Neural-network predictions for possibly hypothetical materials (not simulated directly):

ML-r²SCAN gives SnCo3Al3Ba3O13 (space group #31) an ion-clamped dielectric constant of 3.62.

ML-r²SCAN predicts that Si3Sn3GeC7 (space group #173) has an ion-clamped dielectric constant of 7.62.

ML-r²SCAN+rVV10 and HSE06 gives salesite (CuIO4H) an ion-clamped dielectric constant of 3.77.

ML-HSE06 gives La2NiIrO6 (space group P21/c) an ion-clamped dielectric constant of 5.67.

ML-HSEsol gives K2Ge4TeI8 (space group #87) an ion-clamped dielectric constant of 6.10.

ML-r²SCAN gives Ga3Sr3Ge2SbO14 (space group #150) an ion-clamped dielectric constant of 3.27.

ML-HSE06 predicts that La4Si2O7Te3 (space group I41/amd) has an ion-clamped dielectric constant of 5.56.

ML-HSE06 predicts that Cs2Mg2S3O12 (space group #198) has an ion-clamped dielectric constant of 2.40.

ML-HSE06 predicts that Na2SO3 (space group #14) has an ion-clamped dielectric constant of 2.40.

ML-r²SCANh gives SnMg2SiN4 (space group #82) an ion-clamped dielectric constant of 4.60.

ML-HSE06 predicts that Hf7Sr2O16 (space group #148) has an ion-clamped dielectric constant of 4.01.

ML-r²SCAN predicts that In2Li2Ba3O5S2 (space group #139) has an electronic part of the relative permittivity at the r²SCAN level of 4.53.